formula	symmetry	system	functional	remark	E(-/0) - E_VBM [eV]
CsNbB2O6	Pmn21	H_i	ML-DFT-HSE06	further charges may be stable	4.33